Surrogate-model predictions

Q: What does estimated HSE06 give for substitutional Br on the O site in the first coordination shell of one Mg atom in place of a host Si atom in alpha-quartz SiO2 (P3221) (remark: shallow levels aren't counted)?
A: The ε(-1/-3) − E_V is 7.57 eV.

Q: What does ML-predicted HSE06 give for F on O's site next to interstitial Co in monoclinic HfO2?
A: The binding energy (positive if they attract) (F_O(+1) + Co_i(+2) → F_O–Co_i(+3)) is -0.45 eV.

Q: What does estimated HSE06 give for Si on Te's site next to interstitial Cl in zinc-blende CdTe (F-43m)?
A: The binding energy associated with Si_Te(0) + Cl_i(-1) → Si_Te–Cl_i(-1) is 0.94 eV.

Q: What does surrogate HSE06 give for substitutional calcium on the tin sublattice next to lutetium in place of one tin atom in rutile SnO2?
A: The pair binding energy (Ca_Sn(0) + Lu_Sn(0) → Ca_Sn–Lu_Sn(0)) is 1.26 eV.